Approximate values from a learned model for known or invented materials (not simulated directly).

ML-r2SCAN with spin–orbit coupling run on Y4SiNiPbO10 (P1) finished: linear spin-splitting coefficient of the conduction band = 0.1660 eV Å
ML-r2SCAN with spin–orbit coupling run on barium lanthanum thallium sulfide BaLaTlS3 (Cmcm, no. 63) finished: linear spin-splitting coefficient of the conduction band = 0.0000 eV Å
ML-r2SCAN with spin–orbit coupling run on cesium cerium indium phosphide Cs2CeIn2P4 (C2/m, no. 12) finished: linear spin-splitting coefficient of the conduction band = 0.0000 eV Å
ML-r2SCAN with spin–orbit coupling run on TlPO3 (P-31c, no. 163) finished: linear spin-splitting coefficient of the conduction band = 0.0000 eV Å